Rough figures, taken from calculations and perturbed at random

TiO2, mobile interstitial Si with charge +4, anatase by approximate r2SCAN -> migration barrier (in all three dimensions) 1.79 eV
BN, Co in interstitial configuration, q = 0, zinc-blende, unpaired electrons: 1 by approximate r2SCAN -> long-range migration barrier (in all three dimensions) 0.81 eV
SiC [P63mc], interstitial Mg atoms in charge state +2, 4H by approximate HSE06 -> energy barrier for diffusion (excluding formation) (within the (0 0 1) plane) 2.76 eV
GaAs, Ca(Ga) diffusing via V(Ga) with charge -4, zinc-blende by approximate r2SCAN (remark: The guest and the vacancy have formal charges of one sign, so they may repel, and be kept together only by the definition; The r2SCAN search in 216 sites also met a path whose top is at only about 1.9 eV; The lowest form's or the saddle's largest moves, in the smaller cell and then in HSE06, add up to over 0.8 Å, so HSE06's value is less sure) -> migration barrier (in all three dimensions) 2.08 eV
Si3N4 [P63/m], C hopping via vacancies, β-phase, on N's site, paired with a vacancy of N, charge 0 by approximate r2SCAN (remark: In r2SCAN a form with the empty site further from the guest, or the host further rearranged, lies up to 0.4 eV below the lowest compact form; The program warned of excitonic_instability at the lowest form or on the highest hop, so an electronic state may not be the lowest; At the highest saddle the closed shell isn't the lowest electronic state) -> activation energy for migration (at least along [0 0 1]) 5.3 eV